Ga1 Mg1 P1 S1 [R3m], sulfur vacancy (V_S), in the growth that favours it most | ML-r2SCAN with HSE06 band edges (remark: further charges may be stable) | midgap formation energy 2.04 eV
O8 Si3 Sn1 [P-1], substitutional gallium impurity at the tin site (Ga_Sn), in the growth that favours it most | ML-r2SCAN with HSE06 band edges (remark: further charges may be stable) | midgap formation energy 0.56 eV
BaSr2MgSi2O8 [P-3m1], Mg vacancy, in the growth that favours it most | ML-r2SCAN with HSE06 band edges (remark: further charges may be stable) | midgap formation energy -0.26 eV
La2 O4 Zn1 [P4/nmm], hydrogen interstitial (H_i) | an ML model of the study of a defect (r2SCAN, against HSE06's band edges, with one trapped carrier's self-interaction removed) (remark: further charges may be stable) | formation energy of the defect with the Fermi level at mid-gap, under growth conditions that favour it 0.34 eV
As2 Ge2 Sr1 [P4_2mc], substitutional selenium impurity at the arsenic site (Se_As), in the growth that favours it most | ML-r2SCAN+rVV10 with HSE06 band edges (remark: further charges may be stable) | midgap formation energy 1.63 eV
GaSe2 [P1], N on Se's site, in the growth that favours it most | ML-r2SCAN+rVV10 with HSE06 band edges (remark: further charges may be stable) | midgap formation energy 2.54 eV
Al3 O6 Sc1 [P-3m1], scandium vacancy (V_Sc), in the growth that favours it most | ML-r2SCAN with HSE06 band edges (remark: further charges may be stable) | midgap formation energy 2.31 eV
barium borate (BaB2O4) [Pbcn], oxygen vacancy (V_O), in the growth that favours it most | ML-r2SCAN with HSE06 band edges (remark: further charges may be stable) | midgap formation energy 1.61 eV
Mg3 O1 Se2 [Cc], magnesium self-interstitial (Mg_i), in the growth that favours it most | ML-r2SCAN+rVV10 with HSE06 band edges (remark: further charges may be stable) | midgap formation energy 0.26 eV
K3OCl [Pnma], interstitial H, in the growth that favours it most | ML-r2SCAN with HSE06 band edges (remark: further charges may be stable) | midgap formation energy 0.41 eV
indium niobate (InNbO4) [P2/c], indium self-interstitial (In_i), in the growth that favours it most | ML-r2SCAN with HSE06 band edges (remark: further charges may be stable) | midgap formation energy 0.83 eV
B1 K1 Li2 N2 [I4/mmm], lithium vacancy (V_Li), in the growth that favours it most | ML-r2SCAN with HSE06 band edges (remark: further charges may be stable) | midgap formation energy 0.86 eV